Surrogate-model predictions for possibly hypothetical materials:

1. orthorhombic Pa3Pd2Cu3 (Cmcm): ML-DFT-r2SCAN ε2 at 633 nm 21.1
2. CaCo4As6 (P-6m2): ML-DFT-r2SCAN ε2 at 633 nm 18.1
3. tetragonal Ba2Sc9In12Co7Au (P4/mmm): ML-r²SCAN+rVV10 ε2 at 633 nm 21.4
4. monoclinic Ca6ZnAgPd2Pt3O2 (C2): ML-DFT-r2SCAN ε2 at 633 nm 11.5
5. LaPd4Bi (F-43m): ML-DFT-r2SCAN ε2 at 633 nm 21.3
6. tetragonal Rh20As3P8 (P4/mmm): ML-DFT-r2SCAN ε2 at 633 nm 23.9
7. Y6W2Te3Se (C2/m): ML-r²SCAN+rVV10 ε2 at 633 nm 11.0
8. orthorhombic Li3NdSi6Pd2Rh6 (Immm): ML-DFT-r2SCAN ε2 at 633 nm 17.6